According to ML-r²SCAN, trigonal RbRhPtH₆ [P312, trigonal] has a conduction-band effective mass of 0.85 m_e.
According to ML-r²SCAN, melilite-type Y₂Be₂GeO₇ has a conduction-band effective mass of 0.54 m_e.
According to ML-r²SCAN, orthorhombic SrP₈N₁₄ [Cmcm, orthorhombic] has a conduction-band effective mass of 1.02 m_e.
According to ML-r²SCAN, orthorhombic Ca₃C₃F₂ [Cmcm, orthorhombic] has a conduction-band effective mass of 0.69 m_e.
According to ML-r²SCAN+U, orthorhombic MnPdPt₂O₆ [Cmmm, orthorhombic] has a conduction-band effective mass of 2.53 m_e.
At the ML-r²SCAN+rVV10 level, orthorhombic SH₄Cd(CO₃)(OH)₂ [Pnma, orthorhombic] shows a conduction-band effective mass of 0.89 m_e.
At the ML-r²SCAN+rVV10 level, Tl2ReCl2F4 [C2/m] shows a conduction-band effective mass of 14.2 m_e.
According to ML-r²SCAN, Ba20EuAmZr3O30 [P-1] has a conduction-band effective mass of 20.1 m_e.